Estimates for ideal, clean interfaces

Crystal & Theory & Remark & Work of separation [J/m2] \\
\hline
YbPd (111) [Pm$\bar{3}$m] on top of PdGe (101) [Pnma] & estimated r2SCAN+rVV10 & - & 2.84 \\
ZnGa$_{2}$Se$_{4}$ (100) [I$\bar{4}$] on top of Bi$_{2}$SiO$_{5}$ (100) [Cmc2$_{1}$] & estimated r2SCAN+rVV10 & - & 0.83 \\
ScSi (010) [Cmcm] on top of ZnS (100) [F$\bar{4}$3m] & estimated r2SCAN+rVV10 & this method failed a lab check: work of separation & 1.66 \\
Na (110) [Im$\bar{3}$m] on top of NaBr (100) [Fm$\bar{3}$m] & estimated r2SCAN+rVV10 & this method failed a lab check: work of separation & 0.19 \\
HfRu (110) [Pm$\bar{3}$m] on top of BiPO$_{4}$ (10$\bar{1}$0) [P3$_{1}$21] & estimated r2SCAN+rVV10 & this method failed a lab check: work of separation & 2.01 \\
ScNi$_{2}$ (100) [Fd$\bar{3}$m] on top of MgCu$_{2}$ (110) [Fd$\bar{3}$m] & estimated r2SCAN+rVV10 & - & 3.32 \\
Pm-3m HoHg(110) on Pm-3m TmTl(111) & estimated r2SCAN+rVV10 & - & 1.97 \\
TiW (110) [Fd$\bar{3}$m] [bcc (110)] on top of Na (110) [Im$\bar{3}$m] & estimated r2SCAN+rVV10 & - & 1.28 \\